F-43m ZnSe(100) on P42/mnm SnO2(100)
functional: ML-r²SCAN+rVV10 with HSE06 band edges
valence band discontinuity ΔE$_v$ (positive if higher in ZnSe): 2.78 eV

Mg$_9$Ni$_2$Pt (space group P4/mmm)
functional: ML-DFT-r2SCAN
plasma frequency ω$_p$: 5.76 eV

Ca$_2$Cs$_3$F$_9$Pb (space group P$\bar{3}$m1)
functional: ML-DFT-r2SCAN
static dielectric constant κ: 11.3

cubic SrF$_2$(111)/cubic GaN(110) heterojunction
functional: ML-r²SCAN+rVV10 with HSE06 band edges
valence band discontinuity ΔE$_v$ (positive if higher in SrF$_2$): -4.12 eV

Ni$_4$O$_{21}$Y$_8$ (space group C2)
functional: ML-DFT-HSE06
predicted band gap: 1.96 eV

F$_3$LiMn (space group Pc)
functional: ML-r²SCAN+U+rVV10 and HSE06
static dielectric constant κ: 7.5

largely disordered PtY gate electrode on a-ZrO$_2$
functional: ML-DFT-r2SCAN
remark: a learned potential made the glass; this method failed a lab check
effective work function (EWF): 3.52 eV

Al$_2$Te$_4$Zn (space group I$\bar{4}$), N$_\text{Te}$ center
functional: ML-r²SCAN+rVV10 with HSE06 band edges
remark: further charges may be stable
E(0/1−) - E$_{VBM}$: 0.22 eV

stack with a mixed oxide of gallium (50%) and uranium (50%) between amorphous SiO$_2$ and amorphous HfO$_2$
functional: ML-DFT-r2SCAN
remark: a learned potential made the glass; this method failed a lab check; the HfO2 is largely crystalline
threshold voltage shift: -0.028 V

SrIrZn2Ga (space group C2/c)
functional: ML-DFT-r2SCAN
B$_0$: 74 GPa

monolayer GaS on Fe(110)
functional: ML-r²SCAN+rVV10
energy per unit area to separate the interface into unrelaxed slabs: 1.14 J m-2

Cu$_4$Mg$_3$Pd$_3$Ti$_2$ (space group P$\bar{1}$)
functional: ML-DFT-PBEsol
predicted band gap: 0.00 eV